Calculated results with some random noise added

When F on O's site next to a vacancy of Al in θ-Al2O3 (space group C2/m) is calculated with approximate HSE06, the complex binding energy ((F(O)–V(Al))^0 formed from F(O)^1+ + V(Al)^1-, energy cost of separating the pair) is 1.47 eV. We ran approximate HSE06 on a Be-for-Si substitution (BeSi) in 4H-SiC and found that its (1−/2−) level's depth below the conduction band minimum is 2.16 eV. When the Ga vacancy (VGa) in GaN is calculated with approximate HSE06, the (2−/3−) level relative to the valence band maximum is 1.74 eV. We ran approximate HSE06 on Al on Hf's site next to a vacancy of O in monoclinic HfO2 (space group P21/c) and found that its complex binding energy (neutral pair from neutral constituents, energy cost of separating the pair) is 3.29 eV. When Al on Zr's site next to Ge on Zr's site in monoclinic ZrO2 (space group P21/c) is calculated with approximate HSE06, the (0/1−) level's depth below the conduction band minimum is 4.04 eV.